La3Sn7/CdTe(001) interface
functional: ML-DFT (r2SCAN)
interface energy: -0.44 J/m²

V3Rh on Ga2AsSb(001)
functional: ML-DFT (r2SCAN)
interface energy: 0.90 J/m²

MgAu/GaAs(001) interface
functional: ML-DFT (r2SCAN)
interface energy: 0.73 J/m²

WGe2/Cd2SeTe(110) interface
functional: ML-DFT (r2SCAN)
interface energy: 1.32 J/m²

TiAl/α-Ga2O3(0001) interface
functional: ML-DFT (r2SCAN)
interface energy: -3.87 J/m²

Nb4N5/Si(111) interface, with segregated O
functional: ML-DFT (r2SCAN)
interface energy: 0.02 J/m²

Zr3Ir/ZnS(001) interface
functional: ML-DFT (r2SCAN)
interface energy: -0.66 J/m²

VNi2 on Si(001), with segregated Te
functional: ML-DFT (r2SCAN)
interface energy: 0.25 J/m²

ZrSi2/c-BN(110) interface
functional: ML-DFT (r2SCAN)
interface energy: 2.83 J/m²

LaPt5/β-Ga2O3(010) interface
functional: ML-DFT (r2SCAN)
interface energy: 0.99 J/m²

YSb/BeTe(110) interface
functional: ML-DFT (r2SCAN)
interface energy: -0.15 J/m²

Yb on AlP(001)
functional: ML-DFT (r2SCAN)
interface energy: -1.28 J/m²

Pb/F-terminated diamond(111) interface
functional: ML-DFT (r2SCAN)
interface energy: -5.13 J/m²

NbN on 4H-SiC(000-1)
functional: ML-DFT (r2SCAN)
interface energy: -0.07 J/m²

Ni3Sb/Si(001) interface, with segregated Ca
functional: ML-DFT (r2SCAN)
interface energy: -0.39 J/m²

Hf5Ga3/β-Ga2O3(001) interface
functional: ML-DFT (r2SCAN)
interface energy: -2.01 J/m²

NiBi2/AlN(0001) interface
functional: ML-DFT (r2SCAN)
interface energy: 2.01 J/m²

Hf2Au on c-BN(110)
functional: ML-DFT (r2SCAN)
interface energy: 2.41 J/m²

TaNi2/GaP(001) interface
functional: ML-DFT (r2SCAN)
interface energy: 0.78 J/m²

HfB2/GaAs(110) interface
functional: ML-DFT (r2SCAN)
interface energy: 1.78 J/m²

ErBi/ZnS(001) interface
functional: ML-DFT (r2SCAN)
interface energy: -0.79 J/m²

Rh2Si on O-terminated diamond(001)
functional: ML-DFT (r2SCAN)
interface energy: -1.08 J/m²

Y5Ge3/Ga2AsP(110) interface
functional: ML-DFT (r2SCAN)
interface energy: -0.79 J/m²

LaOs2 on Si(111), with segregated S
functional: ML-DFT (r2SCAN)
interface energy: -1.32 J/m²

ScPd/InGaAs2(001) interface
functional: ML-DFT (r2SCAN)
interface energy: -0.07 J/m²

Mg2Au/ZnO(0001) interface
functional: ML-DFT (r2SCAN)
interface energy: -3.24 J/m²

YSe on Si(001), with segregated Ba
functional: ML-DFT (r2SCAN)
interface energy: 0.28 J/m²

Nb3Ga2 on GaAs(001)
functional: ML-DFT (r2SCAN)
interface energy: 0.91 J/m²

Mo3S4/AlSb(001) interface
functional: ML-DFT (r2SCAN)
interface energy: 0.33 J/m²

NbAl3 on diamond(110)
functional: ML-DFT (r2SCAN)
interface energy: 3.87 J/m²

MgPd on In2AsP(001)
functional: ML-DFT (r2SCAN)
interface energy: 0.54 J/m²

Rh2Si/InAlAs2(110) interface
functional: ML-DFT (r2SCAN)
interface energy: 0.87 J/m²